Compound, Method, Remark, Density ρ [g cm⁻³]
amorphous Si81K12La7 oxide, ML-r²SCAN+rVV10, a learned potential made the glass, 2.56
amorphous 47.6SnO2-33.3ZnO-11.3Ga2O3-7.7Al2O3 (mol%), ML-r²SCAN+rVV10, a learned potential made the glass, 5.77